Surrogate-model predictions

estimated r2SCAN+rVV10 gives a film of α-Al(100) on cubic CrN(100) (remark: this method failed a lab check: work of separation) a work of separation W<sub>sep</sub> of 1.41 J m-2.
estimated r2SCAN+rVV10 gives a film of trigonal MgBr<sub>2</sub>(0001) on monoclinic HfSe<sub>3</sub>(10-1) a work of separation W<sub>sep</sub> of 0.23 J m-2.